Rough figures, taken from calculations and perturbed at random

The aluminum-vacancy pair (Al(Ga)–v(Ga)) in InGaZnO4 [P2/m, monoclinic] (ordered alloy) was studied in approximate hybrid DFT (HSE06) (remark: the host may rearrange around Al_Ga–v_Ga(0); Al_Ga–v_Ga can rearrange into a lower defect), where its transition level above valence band (0/-2) equals 1.34 eV.

Within approximate hybrid DFT (HSE06), the magnesium-hydrogen pair (Mg(Cu)–H(i)) in Cu2O [Pn-3m, cubic] (remark: the host may rearrange around Mg_Cu–H_i(+1); the host may rearrange around Mg_Cu–H_i(0)) is found to have a transition level above valence band (+1/0) of 0.27 eV.